## amorphous germanium-arsenic-selenium (34 at.% Ge, 19 at.% As and 47 at.% Se)
ML-hybrid DFT (HSE06) results
remark: a learned potential made the glass
predicted E_g excluding tail states: 1.87 eV

## BNi₄P₇(0001) (space group R3)
ML-DFT (r2SCAN) results
WF: 5.13 eV

## AgNbO₃–AgTa₀.₂₅Nb₀.₇₅O₃ heterointerface, pseudomorphic on SrTiO₃(001)
an ML model of a dielectric-dependent hybrid+SOC results
remark: this method failed a lab check
barrier height for holes going from AgNbO₃ to AgTa₀.₂₅Nb₀.₇₅O₃: 0.09 eV

## amorphous Y-Si-Ge-O (cation ratio Y:Si:Ge = 71:23:6)
ML-r²SCAN+rVV10 results
remark: a learned potential made the glass
Young's modulus (Y): 104 GPa

## ORu(110) (space group Pm3̄m)
ML-DFT (r2SCAN) results
surface energy per unit area: 1.48 J m-2

## RbBa2PaO5 (space group Immm), (121) surface, from the bulk band edges
ML-DFT (r2SCAN) results
ionization potential: 3.97 eV

## monolayer MoSi2N4 on IrO2(110)
ML-r²SCAN+rVV10 with HSE06 band edges results
remark: this method failed a lab check
electron Schottky barrier: 1.63 eV

## Bi₃Br₂LiO₄(001) (space group Amm2)
ML-DFT (PBEsol) results
surface energy per unit area: 0.24 J m-2